Machine-learning estimates for real and hypothetical materials (not first-principles results)

| crystal | symmetry | case | functional | remark | result |
|---|---|---|---|---|---|
| TiAs | P213 | In on As's site | ML-HSE06 | further charges may be stable | acceptor level (0/-) above E_v 0.5 eV |
| Mg4As3Se3 | P4mm | (111) surface | ML-r²SCAN | - | surface energy σ 0.4 J/m2 |
| film of tetragonal WSi2(001) on cubic InSb(110) | - | - | ML-r2SCAN+rVV10 with HSE06 band edges | this method failed a lab check | Φ_Bn -0.2 eV |
| Pd on a Ge(100) substrate | - | - | ML-r²SCAN | - | specific interfacial energy -2.5 J/m2 |